crystal	space group	case	theory	remark	result
zirconium(0001)–1L platinum ditelluride interface	-	-	ML-r2SCAN+rVV10 with HSE06 band edges	this method failed a lab check	electron Schottky barrier 1.0 eV
ordered CuW0.5Mo0.5O4	C2/m	-	ML-r2SCAN	-	hole effective mass 3.0 m_e
ordered MoSe1.5S0.5	P3m1	S–Se antisite pair, charge: 0	ML-r2SCAN+rVV10	-	formation energy of a close antisite pair -0.1 eV
Te impurity in Cu at T = 550 K	-	-	ML-r2SCAN	-	ΔG_seg at grain boundaries -0.9 eV
KCaGaTe3	Cmcm	-	ML-HSE06+D3	-	predicted E_gap 1.1 eV
rhombohedral LaCuO2(11-20)/tetragonal digallium pentatelluride (100) interface	-	-	ML-r2SCAN+rVV10 with HSE06 band edges	-	VBO (LaCuO2 relative to Ga2Te5) 0.3 eV
Na9Fe3Ge7O23	Pbam	-	ML-r2SCAN	-	formation energy per atom -1.9 eV atom⁻¹
CaSr2	Cmcm	-	ML-r2SCAN	-	modulus of elasticity in shear 7 GPa
B2Zr3N6	R-3c	(11-20) surface plane	ML-r2SCAN	-	VBM depth below vacuum 5.3 eV
LaLu5Ag4	P4/mmm	-	ML-r2SCAN	-	ħω_p 4.0 eV
BaLaPd2Au2F19	P-1	-	ML-r2SCAN, quasi-harmonic to first order	-	average linear CTE at 300 K (r2SCAN) 20 ×10⁻⁶ K⁻¹
Rb2ZrGe2O7	C2/c	-	ML-HSE06	-	formation energy per atom -2.3 eV atom⁻¹
Zn2(TeO3)Br2	Pccn	(110) surface plane	ML-r2SCAN	-	VBM depth below vacuum 7.0 eV
InMo2N3	R3m	-	ML-r2SCAN	-	ħω_p 3.4 eV
sodium metaphosphate-I	-	(110) surface plane	ML-r2SCAN	-	VBM depth below vacuum 6.7 eV
amorphous Zr62Bi33Ba5 oxide	-	-	ML-r2SCAN+rVV10	a learned potential made the glass	E_form -2.9 eV atom⁻¹
La2ZnZrS6	P2_1/c	-	ML-r2SCAN and HSE06	-	ε∞ 7.3
Tl2Ca2Pb2Mg3Co4S16	I-42d	temperature: 300	ML-r2SCAN	-	direction-averaged phonon thermal conductivity of the isotopically pure crystal at 300 K from the Boltzmann transport equation with r2SCAN 0.6 W m-1 K-1
Si5Sn5Sb8As2	P2/m	-	ML-r2SCAN+rVV10	-	bulk modulus B0 36 GPa
amorphous Si90La10 oxynitride with 37% N	-	-	ML-r2SCAN with HSE06's shift	a learned potential made the glass; this method failed a lab check	predicted Tauc band gap 5.2 eV
NiPd2	Pnma	Pd vacancy (V(Pd)) diffusion, path: the easiest	ML-r2SCAN on a learned potential's paths	-	migration energy ΔEm 0.7 eV
Be6Po2Te6S5	P1	-	ML-r2SCAN+rVV10	-	formation energy per atom -0.5 eV atom⁻¹
Nb14RuIr	Cmmm	-	ML-r2SCAN	-	formation energy per atom -0.2 eV atom⁻¹
ditungsten trinitride	R-3c	-	ML-PBEsol	-	electrical resistivity at 300 K 51 uOhm cm